Output of a DFT surrogate for possibly hypothetical materials (not calculations):

- P4/mmm NbIr(100) on C2/c SnMo2S8(001): ML-r²SCAN+rVV10 (remark: this method failed a lab check) interface separation energy 3.54 J/m2
- IrO$_2$(100)/AgScO$_2$(0001): ML-r²SCAN+rVV10 (remark: this method failed a lab check) interface separation energy 1.30 J/m2
- Bi$_2$O$_3$(010)/InSbS$_3$(001): ML-r²SCAN+rVV10 (remark: this method failed a lab check) interface separation energy 0.35 J/m2
- TlInS$_2$(0001)/BaSnO$_3$(100): ML-r²SCAN+rVV10 (remark: this method failed a lab check) interface separation energy 0.48 J/m2
- LaTaO$_4$(001)/BiFeO$_3$(11$\bar{2}$0): ML-r²SCAN+rVV10 (remark: this method failed a lab check) interface separation energy 1.67 J/m2
- Fm-3m Au(111) on P6/mmm La10Si8O3(10-10): ML-r²SCAN+rVV10 (remark: this method failed a lab check) interface separation energy 2.41 J/m2
- Fm-3m TiN(100) on Pm-3m RbHgF3(110): ML-r²SCAN+rVV10 (remark: this method failed a lab check) interface separation energy 2.25 J/m2
- GaP(110)/Ag$_2$O$_3$(010): ML-r²SCAN+rVV10 (remark: this method failed a lab check) interface separation energy 4.41 J/m2
- LaScO$_3$(001)/PdCoO$_2$(0001): ML-r²SCAN+rVV10 (remark: this method failed a lab check) interface separation energy 2.73 J/m2
- Gd$_2$BiO$_2$(101)/MnBi(10$\bar{1}$0): ML-r²SCAN+rVV10 (remark: this method failed a lab check) interface separation energy 0.85 J/m2
- body-centered cubic W(110)/t-ZrO$_2$(100), coincidence cell 4: ML-r²SCAN+rVV10 (remark: this method failed a lab check) interface separation energy 1.92 J/m2
- Fm-3m ScS(100) on C2/c BiVO4(010): ML-r²SCAN+rVV10 (remark: this method failed a lab check) interface separation energy 1.71 J/m2
- Fm-3m MgSe(100) on Fddd Ag2SO4(011): ML-r²SCAN+rVV10 (remark: this method failed a lab check) interface separation energy 0.88 J/m2
- BaNbO$_3$(110)/LaGa$_2$(0001): ML-r²SCAN+rVV10 (remark: this method failed a lab check) interface separation energy 1.90 J/m2
- Nb(100)/Cs$_2$TeCl$_6$(100): ML-r²SCAN+rVV10 (remark: this method failed a lab check) interface separation energy 0.94 J/m2
- Pd$_7$Se$_4$(100)/Zr$_3$GeO$_8$(101): ML-r²SCAN+rVV10 (remark: this method failed a lab check) interface separation energy 1.25 J/m2
- ScSe(100)/MnGa(001): ML-r²SCAN+rVV10 (remark: this method failed a lab check) interface separation energy 1.88 J/m2
- ZrTe(10$\bar{1}$0)/LaLuO$_3$(100): ML-r²SCAN+rVV10 (remark: this method failed a lab check) interface separation energy 0.56 J/m2
- RuAl$_2$(111)/Y$_3$TaO$_7$(110): ML-r²SCAN+rVV10 (remark: this method failed a lab check) interface separation energy 1.73 J/m2
- ScB$_2$(10$\bar{1}$1)/Mg(0001): ML-r²SCAN+rVV10 (remark: this method failed a lab check) interface separation energy 1.83 J/m2
- YB$_2$(10$\bar{1}$0)/YScO$_3$(001): ML-r²SCAN+rVV10 (remark: this method failed a lab check) interface separation energy 2.61 J/m2
- MgMoN$_2$(10$\bar{1}$0)/Si(111): ML-r²SCAN+rVV10 (remark: this method failed a lab check) interface separation energy 2.08 J/m2
- TaNi$_3$(001)/BiI$_3$(01$\bar{1}$2), coincidence cell 3: ML-r²SCAN+rVV10 (remark: this method failed a lab check) interface separation energy 1.45 J/m2
- Si(110)/SrSi$_6$N$_8$(100): ML-r²SCAN+rVV10 (remark: this method failed a lab check) interface separation energy 2.65 J/m2
- Tm$_2$O$_2$S(01$\bar{1}$1)/ferroelectric orthorhombic HfO$_2$(100): ML-r²SCAN+rVV10 (remark: this method failed a lab check) interface separation energy 1.93 J/m2
- Ni$_3$Se$_2$(01$\bar{1}$2)/SiO$_2$(110) [I$\bar{4}$2d], coincidence cell 2: ML-r²SCAN+rVV10 (remark: this method failed a lab check) interface separation energy 1.04 J/m2
- Fm-3m YH2(111) on Cmcm YGe(111): ML-r²SCAN+rVV10 (remark: this method failed a lab check) interface separation energy 1.51 J/m2
- NbRu(101)/SnO$_2$(110): ML-r²SCAN+rVV10 (remark: this method failed a lab check) interface separation energy 2.87 J/m2
- Cu$_3$TaTe$_4$(110)/CdF$_2$(110): ML-r²SCAN+rVV10 (remark: this method failed a lab check) interface separation energy 0.69 J/m2
- Pm-3m CsCl(110) on I-42d AgAlSe2(101): ML-r²SCAN+rVV10 (remark: this method failed a lab check) interface separation energy 0.41 J/m2
- NdZn(111)/BaSnO$_3$(100), coincidence cell 2: ML-r²SCAN+rVV10 (remark: this method failed a lab check) interface separation energy 3.32 J/m2
- P21/c GeS2(001) on R-3m Bi2Se3(0001): ML-r²SCAN+rVV10 (remark: this method failed a lab check) interface separation energy 0.17 J/m2